Machine-learning estimates, not calculations

{"formula": "film of C2/m CoGe(001) on Pnma SrNbO3(101)", "xc": "ML-predicted r²SCAN+rVV10", "separation work [J/m2]": 2.87}
{"formula": "film of Pnma SrRuO3(010) on Fm-3m NiSi2(110)", "xc": "ML-predicted r²SCAN+rVV10", "separation work [J/m2]": 2.51}
{"formula": "film of Fd-3m NdMg2(111) on I4/m CsAgO(101)", "xc": "ML-predicted r²SCAN+rVV10", "remark": "this method failed a lab check: work of separation", "separation work [J/m2]": 1.2}
{"formula": "P-6m2 NbN(10-12) on P-3m1 MgI2(0001)", "xc": "ML-predicted r²SCAN+rVV10", "remark": "this method failed a lab check: work of separation", "separation work [J/m2]": 0.47}
{"formula": "Cmcm ScGe(010) on Fd-3m Ti2C(100)", "xc": "ML-predicted r²SCAN+rVV10", "separation work [J/m2]": 2.25}
{"formula": "Im-3m Cr(100) on Pm-3m KMgF3(100)", "xc": "ML-predicted r²SCAN+rVV10", "remark": "this method failed a lab check: work of separation", "separation work [J/m2]": 0.51}
{"formula": "film of Pnma PdGe(011) on R-3m PtCoO2(0001)", "xc": "ML-predicted r²SCAN+rVV10", "separation work [J/m2]": 4.13}
{"formula": "W(110)–BaWO4(101) interface", "xc": "ML-predicted r²SCAN+rVV10", "remark": "this method failed a lab check: a work of adhesion's change between two substrates", "ideal work of separation (W_sep) [J/m2]": 0.63}
{"formula": "film of Pm-3m TbHg(111) on R-3c CaCO3(0001)", "xc": "ML-predicted r²SCAN+rVV10", "remark": "this method failed a lab check: work of separation", "separation work [J/m2]": 1.3}
{"formula": "film of P6/mmm NbAu2(10-11) on R-3 BaSnF6(11-20)", "xc": "ML-predicted r²SCAN+rVV10", "remark": "this method failed a lab check: work of separation", "separation work [J/m2]": 0.72}
{"formula": "film of Pca21 HfO2(100) on I4/mmm CsAuCl3(001)", "xc": "ML-predicted r²SCAN+rVV10", "separation work [J/m2]": 0.37}
{"formula": "P21/c ZrO2(110) on F-43m BeS(110)", "xc": "ML-predicted r²SCAN+rVV10", "separation work [J/m2]": 0.81}
{"formula": "RuAl(110) on PbO(001) (litharge structure)", "xc": "ML-predicted r²SCAN+rVV10", "remark": "this method failed a lab check: a work of adhesion's change between two substrates", "ideal work of separation (W_sep) [J/m2]": 0.95}
{"formula": "film of P63/mmc Ti2GaN(0001) on P42/mnm SnO2(100)", "xc": "ML-predicted r²SCAN+rVV10", "remark": "this method failed a lab check: work of separation", "separation work [J/m2]": 5.22}
{"formula": "film of P21/c MoO2(100) on P6/mmm YSi2(10-11)", "xc": "ML-predicted r²SCAN+rVV10", "separation work [J/m2]": 1.52}
{"formula": "P42/mnm RuO2(110) on P63/mmc NiSb(10-10)", "xc": "ML-predicted r²SCAN+rVV10", "separation work [J/m2]": 1.22}
{"formula": "Ca(001) on Sr-ended SrZrO3(101) (orthorhombic perovskite structure)", "xc": "ML-predicted r²SCAN+rVV10", "remark": "this method failed a lab check: a work of adhesion's change between two substrates", "ideal work of separation (W_sep) [J/m2]": 0.63}
{"formula": "film of P63/mmc Ti2AlC(0001) on P-3m1 SrMg2As2(10-11)", "xc": "ML-predicted r²SCAN+rVV10", "remark": "this method failed a lab check: work of separation", "separation work [J/m2]": 1.8}
{"formula": "film of I4/mcm W2B(101) on P63mc CdSe(10-10)", "xc": "ML-predicted r²SCAN+rVV10", "remark": "this method failed a lab check: work of separation", "separation work [J/m2]": 1.79}
{"formula": "film of P6/mmm TiB2(0001) on P4bm Ba2TiSi2O8(110)", "xc": "ML-predicted r²SCAN+rVV10", "remark": "this method failed a lab check: work of separation", "separation work [J/m2]": 2.63}
{"formula": "I41md TaAs(001) on Cc Ga2Se3(010)", "xc": "ML-predicted r²SCAN+rVV10", "remark": "this method failed a lab check: work of separation", "separation work [J/m2]": 2.23}
{"formula": "film of P4mm BaTiO3(100) on I4/mmm Sr2TiO4(001)", "xc": "ML-predicted r²SCAN+rVV10", "separation work [J/m2]": 2.98}
{"formula": "Ga(010) on YOF(0001) (rhombohedral oxyfluoride structure)", "xc": "ML-predicted r²SCAN+rVV10", "remark": "this method failed a lab check: a work of adhesion's change between two substrates", "ideal work of separation (W_sep) [J/m2]": 0.28}
{"formula": "film of P-6m2 NbN(10-10) on Immm Sr2PdO3(001)", "xc": "ML-predicted r²SCAN+rVV10", "remark": "this method failed a lab check: work of separation", "separation work [J/m2]": 0.78}
{"formula": "film of Pm-3n W(100) on I-42d SiO2(110)", "xc": "ML-predicted r²SCAN+rVV10", "remark": "this method failed a lab check: work of separation", "separation work [J/m2]": 2.98}
{"formula": "P4/mbm Hf3Si2(111) on Pm-3m ScPt3(100)", "xc": "ML-predicted r²SCAN+rVV10", "separation work [J/m2]": 4.84}
{"formula": "film of Pm-3m VRh3(110) on P63/mmc Ti3SiC2(0001)", "xc": "ML-predicted r²SCAN+rVV10", "separation work [J/m2]": 5.48}
{"formula": "film of P6322 Ni3N(0001) on P-3m1 PtTe2(0001)", "xc": "ML-predicted r²SCAN+rVV10", "separation work [J/m2]": 2.06}
{"formula": "Fd-3m Ge(110) on P-4m2 AlInP2(112) [zincblende (110)]", "xc": "ML-predicted r²SCAN+rVV10", "separation work [J/m2]": 2.11}
{"formula": "film of Imm2 SrSi6N8(100) on P213 RuSi(100)", "xc": "ML-predicted r²SCAN+rVV10", "separation work [J/m2]": 2.62}
{"formula": "film of Pnma Sb2Se3(100) on P-43m Cu3NbSe4(110)", "xc": "ML-predicted r²SCAN+rVV10", "separation work [J/m2]": 0.47}
{"formula": "film of P-3m1 NiTe2(0001) on Pnma SrIn2O4(001)", "xc": "ML-predicted r²SCAN+rVV10", "remark": "this method failed a lab check: work of separation", "separation work [J/m2]": 0.66}